Rough figures, taken from calculations and perturbed at random

Task: estimate the approximate r2SCAN result for interstitial N atoms carrying total charge -1 in fluorite CaF2 (unpaired electrons: 2).
Answer: migration barrier (in all three dimensions) 1.07 eV

Task: estimate the approximate r2SCAN result for Zr(Hf) diffusing via V(Hf) [-4] in HfO2 (P21/c) (monoclinic).
Answer: long-range migration barrier (along [0 0 1]) 3.28 eV

Q: What does approximate r2SCAN give for Mo in interstitial configuration in the +2 charge state in zircon, ZrSiO4 (unpaired electrons: 2)?
A: The migration energy (along [0 0 1]) is 1.33 eV.

Q: What does approximate HSE06 give for migration of interstitial Be in SnO2 (P42/mnm) (rutile, charge +2)?
A: The long-range migration barrier (along [0 0 1]) is 0.78 eV.

Q: What does approximate r2SCAN give for the Cu_Ir-V_Ir pair in fcc Ir?
A: The energy barrier for diffusion (excluding formation) (in all three dimensions) is 1.72 eV.

Q: What does approximate r2SCAN give for interstitial S, q = 0 in Si2N2O (orthorhombic)?
A: The migration barrier (along [0 0 1]) is 0.69 eV.

Q: What does approximate HSE06 give for interstitial Pd atoms [0] in HfZrO4 (ordered ferroelectric)?
A: The migration energy (along [1 0 0]) is 0.89 eV.

Task: estimate the approximate r2SCAN result for the +1 state of the Na interstitial in SiGe (ordered zinc-blende).
Answer: long-range migration barrier (in all three dimensions) 0.76 eV

Task: estimate the approximate HSE06 result for the Zr_B-V_B pair in the -2 charge state in zinc-blende BAs.
Answer: diffusion barrier (in all three dimensions) 2.88 eV

Task: estimate the approximate r2SCAN result for diffusing Ge interstitials in charge state +4 in hexagonal La2O3 (remark: The lowest form's or the saddle's largest moves, in the smaller cell and then in HSE06, add up to over 0.8 Å, so HSE06's value is less sure).
Answer: diffusion barrier (within the (0 0 1) plane) 1.59 eV

Task: estimate the approximate r2SCAN result for N_i in charge state -1 in Y3Al5O12 (garnet).
Answer: diffusion barrier (along [1 1 -1]) 1.12 eV

Task: estimate the approximate r2SCAN result for the interstitial Li atom with charge +1 in zinc-blende InP.
Answer: migration barrier (in all three dimensions) 0.59 eV

Q: What does approximate r2SCAN give for W_int(+4) in anatase TiO2?
A: The migration barrier (in all three dimensions) is 2.12 eV.

Q: What does approximate HSE06 give for Co atom at an interstitial site, q = 0 in YF3 (orthorhombic, unpaired electrons: 1)?
A: The migration enthalpy (along [0 1 0]) is 0.56 eV.

Task: estimate the approximate r2SCAN result for mobile interstitial Al in charge state +1 in wurtzite GaN.
Answer: migration enthalpy (within the (0 0 1) plane) 1.63 eV

Task: estimate the approximate r2SCAN result for interstitial Zr atoms in charge state +4 in quartz-type GeO2.
Answer: migration barrier (along [0 0 1]) 0.91 eV

Q: What does approximate r2SCAN give for Ge in interstitial configuration in the 0 charge state in MgO (Fm-3m) (rock-salt)?
A: The migration energy (within the (1 1 1) plane) is 0.47 eV.

Q: What does approximate r2SCAN give for W atom at an interstitial site, q = +6 in crystalline InGaZnO4, with Ga and Zn ordered in rows (remark: In r2SCAN a form with the displaced host atom further from the guest, or the host further rearranged, lies up to 2.0 eV below the lowest compact form)?
A: The kinetic barrier to long-range diffusion (along [0 1 0]) is 1.76 eV.

Q: What does approximate r2SCAN give for Ru on interstitial sites carrying total charge +4 in bixbyite In2O3 (unpaired electrons: 2) (remark: The lowest form's or the saddle's largest moves, in the smaller cell and then in HSE06, add up to over 0.8 Å, so HSE06's value is less sure)?
A: The migration energy (in all three dimensions) is 1.63 eV.

Q: What does approximate HSE06 give for interstitially diffusing W with charge 0 in zinc-blende GaP (remark: If the spin changes on the way, to 2 unpaired electrons, the barrier in r2SCAN in the smaller cell could be as low as 2.00 eV; If the spin changes on the way, to 4 unpaired electrons, the barrier in r2SCAN could be as low as 1.76 eV; If the spin changes on the way, to 4 unpaired electrons, the barrier in HSE06 could be as low as 1.84 eV)?
A: The migration barrier (in all three dimensions) is 2.84 eV.

Task: estimate the approximate r2SCAN result for mobile interstitial N [-1] in Ge (Fd-3m) (diamond-cubic) (remark: At the lowest form or the saddle a carrier is only weakly bound, and spreads over much of the supercell).
Answer: migration barrier (in all three dimensions) 0.29 eV

Task: estimate the approximate r2SCAN result for vacancy-assisted Pt on Zr sites (with V_Zr) in rock-salt ZrN.
Answer: migration enthalpy (in all three dimensions) 3.42 eV

Q: What does approximate r2SCAN give for O-site C with an adjacent O vacancy in the -2 charge state in SiO2 (P3221) (α-quartz) (remark: The r2SCAN search in the smaller supercell gave a path whose top lies 0.4 eV above this path's highest saddle in that same cell; In r2SCAN a form with the empty site further from the guest, or the host further rearranged, lies up to 0.8 eV below the lowest compact form; The r2SCAN search in 72 sites also met a path whose top is at only about 4.2 eV; The lowest form's or the saddle's largest moves, in the smaller cell and then in HSE06, add up to over 0.8 Å, so HSE06's value is less sure)?
A: The long-range migration barrier (along [0 0 1]) is 4.61 eV.

Q: What does approximate r2SCAN give for migration of interstitial Mg in YOF (R-3m) (rhombohedral, charge +2) (remark: The lowest form's or the saddle's largest moves, in the smaller cell and then in HSE06, add up to over 0.8 Å, so HSE06's value is less sure)?
A: The migration barrier (in all three dimensions) is 3.31 eV.